Learned estimates of DFT results for materials that may not exist (not calculations):

MgHgAs4(100) surface [P21]; ML-r2SCAN; specific surface energy 0.4 J/m^2
Hf5Fe20Rh2Au3 [Fm-3m]; ML-r2SCAN; formation energy -0.1 eV/atom
Sr4N3Po(01-15) surface [R-3m]; ML-r2SCAN; work function 2.6 eV
Ca0.5Pb0.5Zr0.75Sn0.25O3/LaSc0.5Lu0.5O3 on SrZr0.5Sn0.5O3(001); an ML model of a dielectric-dependent hybrid+SOC (remark: this method failed a lab check); conduction band discontinuity ΔE_c (positive if higher in LaSc0.5Lu0.5O3) 1.3 eV
SiAl2Te3(20-1) surface [C2/m]; ML-r²SCAN+rVV10; valence band maximum below the vacuum level 5.1 eV
Hf4Zr3N(110) surface [P1]; ML-r2SCAN; specific surface energy 2.0 J/m^2
TiPt4Zn2Al [P4/mmm]; ML-r2SCAN; bulk modulus K 208 GPa
SrSe(100) (Fm-3m)/ScAs(100) (Fm-3m) junction; ML-r²SCAN+rVV10 (remark: this method failed a lab check); separation work 0.7 J/m^2
YNiO(PO4) [P21/c]; ML-HSE06; predicted energy band gap 5.1 eV
Sn2HIO6 [P1]; ML-r2SCAN; predicted energy band gap 2.7 eV
Li7CeTeH8(102) surface [P1], from the bulk band edges; ML-r2SCAN; valence band maximum below the vacuum level 3.3 eV
Mg2SnSb [P-3]; ML-r²SCAN, quasi-harmonic to first order; direction-averaged linear expansion coefficient α_L(300 K) computed with the r2SCAN functional 16 10⁻⁶/K